Mg3Ti6Co3Cu3Sb2Ru4 (P-1, no. 2); ML-r2SCAN; vibrational free energy at 1000 K -342 meV atom⁻¹
CsZnH3 (P21/c, no. 14); ML-r2SCAN; vibrational free energy at 1000 K -206 meV atom⁻¹
AcBrF2 (Cmcm, no. 63); ML-r2SCAN; vibrational free energy at 1000 K -398 meV atom⁻¹
TaCr2VO6 (R3, no. 146); ML-r2SCAN+U; vibrational free energy at 1000 K -186 meV atom⁻¹
FeSn2F6 (P-1, no. 2); ML-r2SCAN+U+rVV10; vibrational free energy at 1000 K -364 meV atom⁻¹
Au2AsO4 (P4/mbm, no. 127); ML-r2SCAN; vibrational free energy at 1000 K -285 meV atom⁻¹
NaSrFeF6 (P212121, no. 19); ML-r2SCAN+U; vibrational free energy at 1000 K -315 meV atom⁻¹
MnPdTeO6 (P-31c, no. 163); ML-r2SCAN+U; vibrational free energy at 1000 K -187 meV atom⁻¹
Ni2V2O7 (P21/c); ML-r2SCAN+U; vibrational free energy at 1000 K -186 meV atom⁻¹
Ca3MgSiO6 (R-3c, no. 167); ML-r2SCAN+U; vibrational free energy at 1000 K -184 meV atom⁻¹
BaMn3(BIr3)4 (R32, no. 155); ML-r2SCAN; vibrational free energy at 1000 K -358 meV atom⁻¹
Sr6Se5O (C2/m, no. 12); ML-r2SCAN+rVV10; vibrational free energy at 1000 K -450 meV atom⁻¹
Sc4SbN3 (P63/mmc); ML-r2SCAN; vibrational free energy at 1000 K -234 meV atom⁻¹
Li2BaSiO4 (P63cm); ML-r2SCAN; vibrational free energy at 1000 K -194 meV atom⁻¹
Sr3Co2IrO9 (C2, no. 5); ML-r2SCAN+U; vibrational free energy at 1000 K -262 meV atom⁻¹
RhTa14C7S14 (P-3); ML-r2SCAN; vibrational free energy at 1000 K -277 meV atom⁻¹